Surrogate-model predictions

According to ML-predicted r2SCAN+rVV10, hexagonal ZnS(0001)A [4H polytype] covered by Cu(111) (remark: this method failed a lab check: work of separation) has a work of separation of 1.31 J/m^2.
At the ML-predicted r2SCAN+rVV10 level, NiAl(110) covered by TiAl3(112) shows a work of separation of 2.98 J/m^2.
At the ML-predicted r2SCAN+rVV10 level, BaZnF4(010) covered by Cu3TaTe4(110) shows a work of separation of 0.39 J/m^2.
At the ML-predicted r2SCAN+rVV10 level, tetragonal GeO2(100) covered by Lu2Si2O7(010) shows a work of separation of 0.64 J/m^2.